Surrogate-model predictions

cubic GaAs(110)/cubic CsPbBr3(100) junction by ML-estimated r2SCAN+rVV10 -> work of interfacial separation 0.5 J m⁻²
Pmc21 AlInN2(100) [wurtzite (11-20)] on I4/mmm Sr3Ti2O7(001) by ML-estimated r2SCAN+rVV10 -> work of interfacial separation 2.4 J m⁻²